Surrogate-model predictions for real and hypothetical materials (not first-principles results):

When a (110) slab of cubic RbMgF3 in Pm-3m (from the bulk band edges) is calculated with ML-DFT (r2SCAN), the ionization potential (IP) is 9.2 eV. When a (001) slab of orthorhombic Na3La2(AlO3)3 in Amm2 (from the bulk band edges) is calculated with ML-hybrid DFT (HSE06), the ionization potential (IP) is 5.1 eV. We ran ML-r2SCAN+U on a (010) slab of monoclinic Mn2VO3(AsO4) in Cm (from the bulk band edges) and found that its ionization potential (IP) is 5.8 eV. We ran ML-hybrid DFT (HSE06) on the (131) surface of CsAgHfTeSe2 in Cmcm (from the bulk band edges) and found that its ionization potential (IP) is 4.3 eV.